# A fitted model's guesses for known or invented materials

ML-DFT-LDA gives Ni₂Pd₅Al intermetallic in Pbam, no. 55 an estimated bandgap of 0.0 eV.
ML-r²SCAN+rVV10 with HSE06 band edges gives the PbTe (110)/ZnTe (110) heterojunction a valence band offset Ev(PbTe) − Ev(ZnTe) of 0.1 eV.
ML-r²SCAN+rVV10 gives tin zinc magnesium oxide glass (Zn/(Sn+Zn+Mg) = 0.29, Mg/(Sn+Zn+Mg) = 0.14) (remark: a learned potential made the glass) a density ρ of 6.0 g cm⁻³.
ML-r2SCAN meta-GGA gives La3ScSn5RhAu4 in Pbam a plasma energy of 2.9 eV.